# ML estimates for real and hypothetical materials

[ML-r2SCAN on a learned potential's paths] Pb3Bi3Ge2SbO14 (space group P321, no. 150), Pb_i diffusion, ion charge: 2, path: the easiest: migration barrier = 0.4 eV
[ML-DFT (r2SCAN)] MnGa3 (space group Pm-3m, no. 221): bulk modulus = 79 GPa
[an ML model of the study of a defect (r2SCAN+rVV10, against HSE06's band edges, with one trapped carrier's self-interaction removed)] Mg3HgTe4 (space group P-43m, no. 215), Nd_Mg (remark: further charges may be stable): defect's formation energy in mid-gap, under the growth that favours it = 1.1 eV
[ML-r2SCAN+rVV10] C2/c SrGa4O7(100) on a Pbcn Mo2C(101) substrate (remark: this method failed a lab check): work of separation = 3.0 J/m²
[ML-DFT-PBEsol] V3Si (space group P42/n), (510) surface: surface energy = 2.8 J/m²
[ML-DFT (r2SCAN)] NbCo2Au (space group P4/mmm, no. 123): shear modulus = 94 GPa
[ML-r2SCAN+U and HSE06] Ba3NiRuSbO9 (space group P-1, no. 2): static permittivity = 18
[ML-r2SCAN+rVV10] Ga (gallium) (space group R-3m, no. 166), dilute O impurity: heat of solution from its element = -0.9 eV
[ML-DFT (r2SCAN)] In2TeSe2 (space group Cc, no. 9): static permittivity = 12
[ML-DFT (r2SCAN)] CaAgSi2 (space group Pnma, no. 62): resistivity at 300 K = 30 μΩ cm
[ML-r2SCAN+rVV10] Rb4NaLi3Be4Cl16 (space group P2_1/c, no. 14): hole mass = 10 m_e
[ML-r2SCAN+rVV10] AgIn2AsSe2 (space group Cc, no. 9), temperature: 300: mean lattice thermal conductivity with one isotope of each element at 300 K by the Boltzmann equation in r2SCAN = 1.1 W/(m K)
[ML-DFT (r2SCAN)] NaPbInO4 (space group Imma, no. 74): hole mass = 3 m_e
[ML-DFT (r2SCAN)] YPd2Ga (space group Pmma): estimated band gap = 0.0 eV
[ML-DFT (r2SCAN)] BeAlF5 (space group C2/c): energy of formation = -3.7 eV per atom
[ML-DFT (r2SCAN)] a-SiO2/(Pb,Mo)Ox/a-HfO2 (Pb:Mo = 50:50 in the interlayer) (remark: a learned potential made the glass; this method failed a lab check; the HfO2 is largely crystalline): threshold shift = -0.61 V